None of the values below was calculated or measured; each is a machine-learned estimate of what the named method would yield. Some random noise has been added.

Based on ML-HSE06, the binding energy (positive if they attract) (between neutral defects) for the (V_N + Zr_Ga) complex in gallium nitride GaN is estimated at 1.09 eV.
For W on B's site next to Zr on B's site in BN (F-43m), the Eb for neutral pair from neutral constituents (positive = bound) expected from ML-HSE06 is 0.2 eV.
For reference, the ML-HSE06 full dissociation energy (cost of separating the cluster into a vacancy and individual dopants, all neutral) for a vacancy decorated with two C and one Te on adjacent substitutional sites in α-germanium is about 2.74 eV.
Checked the ML-HSE06 binding energy (positive if they attract) (between neutral defects) for a defect pair of substitutional bromine and a nitrogen interstitial defect in silicon (Si) and got 1.68 eV.
The ML-HSE06 functional places the binding energy (positive if they attract) (between neutral defects) for B on Zn's site next to interstitial Ti in zinc-blende ZnTe at about 1.62 eV.
The ML-HSE06 value of the interstitial trapping energy (energy before capture minus energy after, neutral charge states throughout) for one Ag atom in an interstitial position held at the vacancy-dopant cluster C3V in diamond-cubic Ge (Fd-3m) is 4.35 eV.
Checked the ML-HSE06 binding energy (positive if they attract) (between neutral defects) for the complex formed by substitutional Re on the Ge site and Sc in an interstitial position (Re_Ge–Sc_i) in zinc-blende Si0.5Ge0.5 (F-43m, alloy in an ordered configuration) and got 2.38 eV.
